Predictions of a model fitted to DFT:

Formula  Symmetry  System  Functional  Remark  Result
glassy Si36.6K5.7Ca1.8O12.3N43.6  -  -  ML-r2SCAN with HSE06's shift  a learned potential made the glass; this method failed a lab check  estimated optical band gap (Tauc) 4.53 eV
FeAsS4  Pnma  -  ML-r2SCAN+U+rVV10  -  enthalpy of formation -0.21 eV/atom
interface of Ga0.3125Al0.6875N with Zn0.625Mg0.375O, pseudomorphic on In0.1875Al0.8125N(0001)  -  -  ML-HSE06 + SOC  this method failed a lab check  conduction band offset of Mg0.375Zn0.625O with respect to Al0.6875Ga0.3125N -0.69 eV
BaMgZnP2  No. 156  -  ML-r2SCAN+rVV10  -  enthalpy of formation -0.97 eV/atom
AgZn2InS4  No. 121  nitrogen incorporated on the sulfur sublattice, at the defect's most favorable μ limit  ML-r2SCAN with HSE06 band edges  further charges may be stable  defect formation energy with E_F halfway between the VBM and CBM 3.30 eV
Fe3MoO6  No. 65  -  ML-r2SCAN+U  -  incompressibility 195 GPa
glassy Mg-Al-La-O (cation ratio Mg:Al:La = 45:44:11)  -  -  ML-DFT-r2SCAN  a learned potential made the glass  estimated electronic gap counting tail states 3.80 eV
interface between PdZn and amorphous HfSiO4, interfacial oxygen 7 nm⁻²  -  -  ML-DFT-r2SCAN  a learned potential made the glass; this method failed a lab check  effective work function 5.53 eV